{"compound": "C6H12PON3", "space_group": "R3m", "method": "ML-r2SCAN+rVV10", "distance to the next valence band [eV]": 0.011}